{"formula": "Au2Ba4CuIn8Mn9", "sg": "P4/mmm, tetragonal", "xc": "ML-DFT-r2SCAN", "plasmonic quality factor −ε1/ε2 at 633 nm": 0.22}
{"formula": "Mg2Rh6N", "sg": "Fm-3m", "xc": "ML-DFT-r2SCAN", "plasmonic quality factor −ε1/ε2 at 633 nm": 0.98}